Ba2Co2SiO6 (P1)
functional: ML-DFT (r2SCAN)
gap slope with pressure: -6 meV/GPa

Sr5Zn3O13 (P63/m)
functional: ML-DFT (r2SCAN)
gap slope with pressure: 5 meV/GPa

BiMoAsO5 (P21212)
functional: ML-r2SCAN+U
gap slope with pressure: -38 meV/GPa

SrZn3(CO3)4 (R32)
functional: ML-r2SCAN+U
gap slope with pressure: 28 meV/GPa

MgZnIn2F6 (Fm-3m)
functional: ML-DFT (r2SCAN)
gap slope with pressure: -18 meV/GPa

RaY4S7 (Cm)
functional: ML-DFT (r2SCAN)
gap slope with pressure: -41 meV/GPa

Mg2Sc5Te2P4O22 (R3)
functional: ML-r2SCAN+U
gap slope with pressure: 4 meV/GPa

MgMn2MoO6 (P1)
functional: ML-r2SCAN+U
gap slope with pressure: -24 meV/GPa

Li8CeSe6 (R-3)
functional: ML-DFT (r2SCAN)
gap slope with pressure: 18 meV/GPa

SrAlRhTe6 (P1)
functional: ML-r2SCAN+U
gap slope with pressure: -68 meV/GPa

CaZnPI (P4/nmm)
functional: ML-DFT (r2SCAN)
gap slope with pressure: -28 meV/GPa

Cs2KErCl6 (Fm-3m)
functional: ML-r2SCAN+rVV10
remark: 4f levels left out
gap slope with pressure: 42 meV/GPa

SrTiGeO5 (C2/c)
functional: ML-DFT (r2SCAN)
gap slope with pressure: 20 meV/GPa

C14H6BiClN2S4 (P-1)
functional: ML-r2SCAN+rVV10
gap slope with pressure: -62 meV/GPa

Ba2Y6Mg4Te10S5 (P63/mmc)
functional: ML-r2SCAN+rVV10
gap slope with pressure: -47 meV/GPa

Y4Ag6MnSe10 (P21/m)
functional: ML-DFT (r2SCAN)
gap slope with pressure: -8 meV/GPa